Values estimated by a neural network for materials that may not exist

With ML-r2SCAN+rVV10, we obtain for amorphous (GeO2)0.34(SiO2)0.33(SnO2)0.26(ZnO)0.07 (remark: a learned potential made the glass) a formation energy E_f of -2.1 eV per atom.

With ML-r2SCAN+rVV10, we obtain for amorphous Na19P8Te73 (remark: a learned potential made the glass) a formation energy E_f of -0.1 eV per atom.

With ML-r2SCAN+rVV10, we obtain for amorphous Cr13Si20N16H51 (1.943 g/cc) (remark: a learned potential made the glass) a formation energy E_f of -0.3 eV per atom.

Calculations on amorphous (HfO2)0.691(In2O3)0.235(TiO2)0.074 with ML-r2SCAN+rVV10 (remark: a learned potential made the glass) yield a formation energy E_f of -3.0 eV per atom.

Calculations on amorphous (SiO2)0.808(ZrO2)0.182(Al2O3)0.01 with ML-r2SCAN+rVV10 (remark: a learned potential made the glass) yield a formation energy E_f of -3.1 eV per atom.

With ML-r2SCAN+rVV10, we obtain for amorphous (ZnO)0.59(MgO)0.18(ZrO2)0.17(SiO2)0.06 (remark: a learned potential made the glass) a formation energy E_f of -2.4 eV per atom.

Calculations on amorphous Fe82Cr7B11 with ML-r²SCAN (remark: a learned potential made the glass) yield a formation energy E_f of 0.1 eV per atom.

With ML-r2SCAN+rVV10, we obtain for amorphous In3Ge27Se70 (remark: a learned potential made the glass) a formation energy E_f of -0.2 eV per atom.

Calculations on amorphous Ga0.83B0.17O1.265N0.156 with ML-r2SCAN+rVV10 (remark: a learned potential made the glass) yield a formation energy E_f of -1.9 eV per atom.

With ML-r2SCAN+rVV10, we obtain for amorphous Ge67Co33 oxide (remark: a learned potential made the glass) a formation energy E_f of -1.8 eV per atom.

With ML-r2SCAN+rVV10, we obtain for amorphous Y42In14Sb9S35 (remark: a learned potential made the glass) a formation energy E_f of -1.5 eV per atom.

Calculations on amorphous Ti57Ba43 oxide with ML-r2SCAN+rVV10 (remark: a learned potential made the glass) yield a formation energy E_f of -3.4 eV per atom.